Wherever a method is named below, the value is a machine-learned estimate of what it would give, not a calculation or measurement. Some random noise has been added.

Based on ML-predicted r2SCAN, the impurity-modified work of separation for Cr(110) on β-silicon nitride-type Si3N4(10-10) with Zr at a dose of 1.4e15 cm^-2 between them (remark: not checked against measurements) is estimated at 3.3 J/m2.
Result for the Al3Sc(111)/TiSi2(111) (C49 structure) junction incorporating O at an areal density of 9.7 nm^-2 (remark: not checked against measurements), ML-predicted r2SCAN level, relaxed work of separation (cost per unit area of detaching the film, with the impurity on the more favourable face): 0.6 J/m².
In the case of the Ir(111)/Al-ended 312 MAX-type Ti3AlC2(0001) junction incorporating 10.5 B atoms per square nanometre (remark: this method has passed no lab check, and failed one on pairs that react), the relaxed work of separation (impurity left on the energetically preferred surface) from ML-predicted r2SCAN+rVV10 is 3.3 J/m².
The table lists the ML-predicted r2SCAN+rVV10 work of adhesion (energy per area to part the interface into relaxed surfaces, leaving the impurity where the energy is lower) for Nb(110) on A-type sesquioxide-type La2O3(0001) with S at 8.6 atoms per nm² between them (remark: this method failed a lab check: a work of adhesion's change between two substrates) as 0.7 J/m².
If ML-predicted r2SCAN+rVV10 is used for the Cr(110)/Ni2Si(100) (Co2Si structure) boundary decorated with a sheet density of 1.2e15 O atoms per cm² (remark: this method has passed no lab check, and failed one on pairs that react), the resulting relaxed work of separation (cost per unit area of detaching the film, with the impurity on the more favourable face) is 1.3 J/m2.
Modelling the Pt(001)/LiTaO3(10-10) (lithium niobate structure) stack with H impurities at 9.9e14 cm⁻² between the layers (remark: this method failed a lab check: a work of adhesion's change between two substrates) with ML-predicted r2SCAN+rVV10, one finds that the relaxed work of adhesion is 0.63 J/m2.
For the interfacial work of separation of W(110) on rock salt-type ZrC(110) with 3.2e14 F atoms per square centimetre where the two meet (remark: not checked against measurements), ML-predicted r2SCAN yields about 2.6 J/m2.
Next is Cu(111) deposited over 11.2 C atoms per square nanometre on MoO2(010) (tugarinovite structure) (remark: this method has passed no lab check, and failed one on pairs that react), where ML-predicted r2SCAN+rVV10 puts the relaxed work of separation (cost per unit area of detaching the film, with the impurity on the more favourable face) at 0.68 J/m².
When the interface between Tl(0001) and Li2SiO3(100) (lithium metasilicate structure) containing 1.3e15 P atoms per square centimetre (remark: not checked against measurements) is treated with ML-predicted r2SCAN, the work of separation (relaxed, with the impurity staying on whichever surface gives the lower energy) is about 0.1 J/m².
This section concerns the interface between Fe(110) and WO3(001) (monoclinic tungsten trioxide structure) containing O at a dose of 1.3e15 cm^-2 (remark: this method failed a lab check: a work of adhesion's change between two substrates), whose relaxed work of separation (cost per unit area of detaching the film, with the impurity on the more favourable face) in ML-predicted r2SCAN+rVV10 is 0.33 J/m².
The ML-predicted r2SCAN number for the work of separation after relaxation of an interface holding F at an areal density of 8.1 nm^-2 between Rh(111) and TiSi(110) (FeB structure) (remark: not checked against measurements) is 2.4 J/m2.
In this work, the separation energy per unit area (after relaxation, impurity kept on the side that minimizes the energy) for Cu(111) on LiF(110) (rock salt structure) with 1.3e15 atoms/cm² of F between them (remark: this method failed a lab check: a work of adhesion's change between two substrates) at the ML-predicted r2SCAN+rVV10 level is 0.6 J/m².
